Surrogate-model predictions

diamond cubic Si (Fd-3m), V_Si defect immediately neighbouring the Mn_i defect | ML-HSE06 | stabilization energy of the pair in v_Si(-1) + Mn_i(+1) → v_Si–Mn_i(0) 2.86 eV
wurtzite AlN (P63mc), one Na atom in place of a host Al atom adjacent to interstitial H | ML-predicted HSE06 | Fermi-level-dependent binding energy at the valence band's top 0.92 eV